Learned estimates of DFT results:

We ran ML-r²SCAN on the (111̄) face of IrHg₂K₂O₆ (C2/m) and found that its r²SCAN adsorption energy of H₂O is -0.7 eV.
When Ga₂Tl₂Ge₃ (C2/m) is calculated with ML-r2SCAN+rVV10, the estimated energy band gap is 0.0 eV.
When a dilute Sc impurity in α-elemental tantalum is calculated with ML-r²SCAN, the solution energy relative to the elemental solute is 0.9 eV.
When a Mg-on-Bi substitution (Mg_Bi) in Bi₄Au₃La₃ (I4̄3d) (at the allowed chemical potentials that minimize its formation energy) is calculated with ML-r2SCAN+rVV10 with HSE06 band edges (remark: further charges may be stable), the defect formation enthalpy with the Fermi energy at midgap is 1.5 eV.